formula  symmetry  theory  modulus of elasticity in shear [GPa]
TbNb2N4  Cmcm  ML-r²SCAN  155
HfZr2Pd4Sb4  I-42m  ML-r²SCAN  46.5
Ir2Mg2O7  Fd-3m, No. 227  ML-r²SCAN  91
Mo6AuTe6  C2, No. 5  ML-r²SCAN  14.0
InRu4Sb3  Pm, No. 6  ML-r²SCAN  68
Be5CO5  Cm, No. 8  ML-r²SCAN  143
TiO4C  P2_12_12_1, No. 19  ML-r²SCAN  37.7
C8H20AlNO  P-1, No. 2  ML-r²SCAN  4.52